CuSe5Tl (Ibam), (100) surface plane by ML-r2SCAN -> surface energy 0.14 J m⁻²